# Predictions of a model fitted to DFT for known or invented materials (not first-principles results)

Task: estimate the ML-HSE06 result for NiAlCrO4 (P4_122).
Answer: electronic polarisability 8 Å³ per formula unit

Task: estimate the ML-r²SCAN+rVV10 and r²SCAN result for BiCoS2 (Pnma).
Answer: electron polaron mass 1.0 m_e